formula; symmetry; functional; result
RhPdZr; Pnma; ML-r2SCAN; RMS Fermi velocity 4.03 ×10⁵ m/s
Cu2TeSiSe4; Pmn21; ML-r2SCAN; maximum phonon wavenumber 426 cm⁻¹
Nb3Sb2Mo2; P-1; ML-r2SCAN; solar absorptance αs (opaque) 41.9 %
CeLaBr6; C2; ML-r2SCAN+rVV10; energy difference from the first conduction band to the next with the same spin 0.02 eV